{"formula": "YHfNbO₆", "sg": "P2₁/c", "case": "neutral V_{O}", "xc": "ML-r2SCAN+U", "change in net magnetic moment per vacancy [μB]": 0.002}